Calculated results with some random noise added

A complex of a strontium substitutional on hafnium and a fluorine substitutional on oxygen in monoclinic HfO2 was studied in approximate HSE06 hybrid DFT (remark: the host may rearrange around Sr_Hf(0)), where its binding energy (positive if they attract) (between neutral defects) equals 5.42 eV.

A complex of a silicon substitutional on aluminum and a germanium substitutional on aluminum in α-Al2O3 (No. 167) was studied in approximate HSE06 hybrid DFT, where its binding energy (positive if they attract) (between neutral defects) equals 3.09 eV.